Estimated by a model fitted to DFT

Crystal; Space group; System; Theory; Migration barrier [eV]
CSi; F4̄3m; Oᵢ diffusion, 3C, -2 charge state; ML-estimated DFT (r2SCAN); 2.99
NiSi₂; Fm3̄m; calcium–vacancy pair moving on the silicon sublattice, fluorite-type; surrogate DFT (r2SCAN); 2.03
ordered Hf₀.₅Zr₀.₅O₂; Pc; Mnᵢ diffusion, ordered ferroelectric, +3 charge state; ML-predicted DFT (r2SCAN); 2.19
CdTe; F-43m; Co migration by the interstitial mechanism, zinc-blende, charge -1; surrogate DFT (r2SCAN); 0.59
Si3N4; P63/m; Zn migration by the interstitial mechanism, β-phase, charge +2; ML-predicted DFT (r2SCAN); 0.07
GaN; P63mc; Zr migration by the vacancy mechanism, wurtzite, on Ga's site, paired with a vacancy of Ga, charge -2; surrogate hybrid DFT (HSE06); 2.44
TeZn; F4̄3m; Taᵢ diffusion, zinc-blende, +5 charge state; estimated DFT (r2SCAN); 1.79
O₂Zr; P4₂/nmc; Pdᵢ diffusion, tetragonal, neutral; ML-predicted hybrid DFT (HSE06); 1.38
YF3; Pnma; Cu migration by the interstitial mechanism, orthorhombic, charge +1; ML-predicted DFT (r2SCAN); 1.15
NTi; Fm3̄m; bismuth–vacancy pair moving on the nitrogen sublattice, rock-salt; estimated DFT (r2SCAN); 3.88
HfO₂; P2₁/c; Feᵢ diffusion, monoclinic, +1 charge state; ML-estimated DFT (r2SCAN); 2.91
AlAs; F4̄3m; Wᵢ diffusion, zinc-blende, neutral; ML-estimated DFT (r2SCAN); 1.53
BeO; P6₃mc; Sᵢ diffusion, wurtzite, +2 charge state; ML-predicted DFT (r2SCAN); 1.3
O₂Sn; P4₂/mnm; Crᵢ diffusion, rutile, +2 charge state; ML-estimated DFT (r2SCAN); 0.76
MgO; Fm3̄m; iron–vacancy pair moving on the magnesium sublattice, rock-salt, neutral; ML-DFT (r2SCAN); 2.66
Ge; Fd3̄m; Mnᵢ diffusion, diamond-cubic, +1 charge state; estimated hybrid DFT (HSE06); 0.37
SnO; P4/nmm; vanadium migration by the interstitial mechanism, tetragonal, charge +2; ML-estimated DFT (r2SCAN); 0.9
O₂Ti; P4₂/mnm; Fᵢ diffusion, rutile, +1 charge state; estimated DFT (r2SCAN); 1.5
Al₂O₃; C2/m; antimony–vacancy pair moving on the aluminum sublattice, θ-phase, -1 charge state; ML-estimated DFT (r2SCAN); 3.18
C; Fd3̄m; arsenic–vacancy pair moving on the carbon sublattice, diamond-cubic, -2 charge state; ML-estimated DFT (r2SCAN); 7.4
ordered In₀.₅Ga₀.₅As; P4̄m2; Siᵢ diffusion, ordered zinc-blende, -2 charge state; ML-estimated hybrid DFT (HSE06); 0.83
SZn; F4̄3m; Taᵢ diffusion, zinc-blende, +3 charge state; estimated DFT (r2SCAN); 1.29
AsGa; F4̄3m; sulfur–vacancy pair moving on the arsenic sublattice, zinc-blende, -1 charge state; ML-hybrid DFT (HSE06); 2.65